Machine-learning estimates, not calculations

At the ML-HSE level, a Ba–N defect pair (Ba_{Si}–N_{i}) in diamond cubic Si in Fd-3m shows a binding energy (positive if they attract) (between neutral defects) of 1.67 eV. According to ML-estimated HSE, a C–K defect pair (C_{N}–K_{i}) in wurtzite GaN has a binding energy (positive if they attract) (between neutral defects) of 3.08 eV. At the estimated HSE level, a Re–F defect pair (Re_{Ti}–F_{i}) in rutile (TiO2) shows a binding energy (positive if they attract) (Fermi level at the host's own trapped hole's level) of -0.2 eV. According to ML-predicted HSE, a N–Ni defect pair (N_{i}–Ni_{i}) in monoclinic ZrO2 in P21/c has a binding energy (positive if they attract) (between neutral defects) of 1.59 eV. According to ML-estimated HSE, Cd on Hf's site next to Nb on Hf's site in monoclinic HfO2 in P21/c has a binding energy (positive if they attract) (Fermi level at mid-gap) of 0.69 eV. At the ML-HSE level, a N–Si defect pair (N_{B}–Si_{B}) in cubic BN shows a binding energy (positive if they attract) (N_B(+2) + Si_B(+1) → N_B–Si_B(+3)) of -1.52 eV. According to surrogate HSE, a vacancy of O next to interstitial Cu in alpha-quartz SiO2 in P3221 has a binding energy (positive if they attract) (v_O(+2) + Cu_i(+1) → v_O–Cu_i(+3)) of -1.45 eV. At the ML-estimated HSE level, Nb on Ga's site next to Sr on Ga's site in beta-Ga2O3 in C2/m shows a binding energy (positive if they attract) (Nb_Ga(+2) + Sr_Ga(0) → Nb_Ga–Sr_Ga(+2)) of 0.46 eV.